Machine-learning estimates, not calculations

ML-r2SCAN+rVV10 gives molybdenum(110) deposited on TiAl-ended Ti3AlN(001) (remark: this method has passed no lab check, and failed one on pairs that react) a separation work of 3.92 J m-2.

ML-r2SCAN+rVV10 gives Cmcm ZrSi(111) on P6422 TaSi2(0001) an ideal work of separation (W_sep) of 3.29 J m-2.

ML-r2SCAN+rVV10 gives a film of platinum digermanide (110) on BaNb4O6(001) an ideal work of separation (W_sep) of 0.93 J m-2.

ML-r2SCAN+rVV10 gives a film of vanadium aluminum carbide (0001) on nickel titanate (0001) (remark: this method failed a lab check: work of separation) an ideal work of separation (W_sep) of 3.43 J m-2.

ML-r2SCAN+rVV10 gives a film of NdZn(100) on cubic zinc sulfide (110) (remark: this method failed a lab check: work of separation) an ideal work of separation (W_sep) of 1.95 J m-2.

ML-r2SCAN+rVV10 predicts that I4/mmm Th2N2Te(102) on P63/mmc SrCuAs(0001) has an ideal work of separation (W_sep) of 1.19 J m-2.

ML-r2SCAN+rVV10 gives a film of SrPd2(100) on titanium dioxide (100) [P4_2/mnm] (remark: this method failed a lab check: work of separation) an ideal work of separation (W_sep) of 1.22 J m-2.

ML-r2SCAN+rVV10 predicts that a film of Pt6Si5(001) on AgYTe2(100) (remark: this method failed a lab check: work of separation) has an ideal work of separation (W_sep) of 1.33 J m-2.

ML-r2SCAN+rVV10 gives a film of titanium digermanide (111) on zirconium dichloride (0001) (remark: this method failed a lab check: work of separation) an ideal work of separation (W_sep) of 0.27 J m-2.

ML-r2SCAN+rVV10 predicts that P63/mmc Nb4AlC3(0001) on P63mc ZnO(10-10) (remark: this method failed a lab check: work of separation) has an ideal work of separation (W_sep) of 3.01 J m-2.

ML-r2SCAN+rVV10 predicts that a film of NbPd3(001) on chromium(100) has an ideal work of separation (W_sep) of 3.82 J m-2.

ML-r2SCAN+rVV10 gives a film of Zr5Ge3(0001) on Th2N2Te(101) (remark: this method failed a lab check: work of separation) an ideal work of separation (W_sep) of 1.91 J m-2.

ML-r2SCAN+rVV10 gives a film of LuIr2(111) on rhenium(10-11) an ideal work of separation (W_sep) of 5.33 J m-2.

ML-r2SCAN+rVV10 gives a film of PrHg(110) on dysprosium oxide (110) (remark: this method failed a lab check: work of separation) an ideal work of separation (W_sep) of 1.87 J m-2.

ML-r2SCAN+rVV10 gives a film of Hf3Si2(100) on ditantalum silicide (101) an ideal work of separation (W_sep) of 3.76 J m-2.

ML-r2SCAN+rVV10 gives Pm-3m YAg(110) on Pm-3n Nb3Te(110) an ideal work of separation (W_sep) of 2.97 J m-2.

ML-r2SCAN+rVV10 predicts that gold(001) deposited on zinc tungstate (010) (remark: this method failed a lab check: a work of adhesion's change between two substrates) has a separation work of 0.61 J m-2.

ML-r2SCAN+rVV10 predicts that a film of VNi3(001) on calcium sulfate (010) (remark: this method failed a lab check: work of separation) has an ideal work of separation (W_sep) of 0.67 J m-2.

ML-r2SCAN+rVV10 gives P6/mmm YSi2(10-10) on Fd-3m Fe3O4(100) an ideal work of separation (W_sep) of 1.9 J m-2.

ML-r2SCAN+rVV10 predicts that a film of titanium silicon carbide (0001) on VIr3(111) has an ideal work of separation (W_sep) of 5.66 J m-2.

ML-r2SCAN+rVV10 predicts that P63/m Si3N4(0001) on Cmc21 K2Se3(110) has an ideal work of separation (W_sep) of 1.14 J m-2.

ML-r2SCAN+rVV10 predicts that yttrium(0001) deposited on β-silicon nitride-structured silicon nitride (0001) (remark: this method failed its lab check) has a separation work of 3.11 J m-2.

ML-r2SCAN+rVV10 predicts that a film of SrMg2Sb2(10-11) on disilicon dinitride oxide (010) has an ideal work of separation (W_sep) of 1.67 J m-2.

ML-r2SCAN+rVV10 gives a film of TiGa3(112) on rubidium auride (100) (remark: this method failed a lab check: work of separation) an ideal work of separation (W_sep) of 1.16 J m-2.